Properties predicted by machine learning for materials that may not exist.

ML-r2SCAN+rVV10 run on amorphous Ge51Mg49 oxide (remark: a learned potential made the glass) finished: tensile modulus = 97 GPa
ML-r2SCAN+rVV10 run on S55Si45 glass (remark: a learned potential made the glass) finished: tensile modulus = 22.9 GPa